Machine-learning estimates, not calculations

formula	functional	remark	work of separation W_sep [J m⁻²]
Nb2GaC(10-10)/cubic CdSe(110) interface	ML-predicted r2SCAN+rVV10	this method failed a lab check: work of separation	1
TaGe2(10-10)/HfTe2(0001) interface	ML-predicted r2SCAN+rVV10	-	1
P63/mmc Ru(10-10) on P4/mmm FePt(001)	ML-predicted r2SCAN+rVV10	-	5.4
P42/ncm AuBr(001) on P21/c Bi2O3(010)	ML-predicted r2SCAN+rVV10	-	0.2
P63/mmc Ti(10-11) on Pnma Sr2Sn(001)	ML-predicted r2SCAN+rVV10	this method failed a lab check: work of separation	1.7
Nb3Te(100)/Ta(110) interface	ML-predicted r2SCAN+rVV10	-	3.9
Ti(10-11)/rhombohedral InSe(0001) interface	ML-predicted r2SCAN+rVV10	this method failed a lab check: work of separation	2.4
Fm-3m YSe(100) on Pnnm NiSb2(101)	ML-predicted r2SCAN+rVV10	-	1.4
Nb5Se4(100)/ThN(100) interface	ML-predicted r2SCAN+rVV10	-	0.8
WTe2(001)/Rb2PbCl6(111) interface	ML-predicted r2SCAN+rVV10	this method failed a lab check: work of separation	0.3
TiAl(101)/WSe2(0001) interface	ML-predicted r2SCAN+rVV10	this method failed a lab check: work of separation	0.8
MnAl(001)/Ti3SiC2(0001) interface	ML-predicted r2SCAN+rVV10	-	4.4
Bi(01-15)/Mg2Ge(111) interface	ML-predicted r2SCAN+rVV10	this method failed a lab check: work of separation	0.6
Sb2TeSe2(0001)/Pd3P2S8(0001) interface	ML-predicted r2SCAN+rVV10	-	0.2
ZrNi3(10-10)/SrTiN2(001) interface	ML-predicted r2SCAN+rVV10	this method failed a lab check: work of separation	1.4
VIr3(110)/ErMg(111) interface	ML-predicted r2SCAN+rVV10	-	4.4
F-43m AlP(110) on Fd-3m Ge(100)	ML-predicted r2SCAN+rVV10	-	1.4
La2O2S(01-11)/ilmenite-type CaSnO3(01-12) interface	ML-predicted r2SCAN+rVV10	-	1.2
P4/mmm Ba2Nb5O9(001) on I-42d AgAlS2(101)	ML-predicted r2SCAN+rVV10	this method failed a lab check: work of separation	1.1
P6322 Ni3N(11-21) on P-6m2 LiPd(10-11)	ML-predicted r2SCAN+rVV10	-	3.3
LaN(100)/CuSbS2(001) interface	ML-predicted r2SCAN+rVV10	-	1.1
LiPd(0001)/SnSe(111) (Cmcm) interface	ML-predicted r2SCAN+rVV10	this method failed a lab check: work of separation	1.7
TbAs(100)/BaZnO2(01-12) interface	ML-predicted r2SCAN+rVV10	this method failed a lab check: work of separation	1.3
CaTi2O4(001)/Sn(110) interface	ML-predicted r2SCAN+rVV10	-	1.3